Estimated by a model fitted to DFT

crystal & system & theory & complex binding energy for neutral pair from neutral constituents (energy cost of separating the pair) [eV] \\
\hline
monoclinic HfO2 & La_Hf–Vac_Hf complex & estimated HSE06 & 1.35 \\